About these data: all values are estimated by a machine-learned model of the named method and are neither calculated nor measured. Some random noise has been added.

The binding energy (positive if they attract) (between neutral defects) obtained with surrogate DFT-HSE06 for a Moᵢ-Ti_Si pair in silicon-I is 1.44 eV.
Surrogate DFT-HSE06 predicts the cluster binding energy (isolated neutral vacancy and dopants minus the neutral cluster) for a dopant-vacancy complex of composition ZnSb3V in diamond cubic silicon (Fd-3m) to be 6.92 eV.
With surrogate DFT-HSE06, the E_bind (energy released on pairing) for neutral defects for the (S_i–W_Ge) defect complex in germanium (Ge) is 1.4 eV.
With exchange and correlation described by surrogate DFT-HSE06, the incremental interstitial binding energy for one gold atom in an interstitial position bound to a vacant site bordered by one As in substitutional positions in α-Ge (remark: all defects neutral) is 4.4 eV.
The binding energy of the complex (neutral pair from neutral constituents, isolated defects minus complex) that surrogate DFT-HSE06 assigns to the Mn-Li pair (Mn_Ge–Liᵢ) in α-Ge is 1.7 eV.
Within surrogate DFT-HSE06, the complex binding energy (neutral defects, > 0 is attractive) for a nearest-neighbor Pd<sub>i</sub>–In<sub>Si</sub> pair in Si-I comes to 1.41 eV.
For the binding energy (positive if they attract) (between neutral defects) for a substitutional W dopant complexed with the S interstitial in germanium, the surrogate DFT-HSE06 value is 1.1 eV.
The value we adopt for the surrogate DFT-HSE06 binding energy (positive if they attract) (between neutral defects) of a vacancy of Si next to Nb on Ge's site in zinc-blende SiGe (F-43m, an ordered alloy) is about 2.8 eV.
Here the interstitial trapping energy (energy before capture minus energy after, neutral charge states throughout) for a single sulfur interstitial added to a cluster of four Sb substituted next to a vacancy in germanium (Ge) is given by surrogate DFT-HSE06 as 0.4 eV.
Question: For Ni incorporated on the Ge sublattice neighboring Al incorporated on the Si sublattice in zinc-blende SiGe (ordered alloy), what is the binding energy Eb (neutral defects, positive if bound) in surrogate DFT-HSE06? Answer: 0.6 eV.
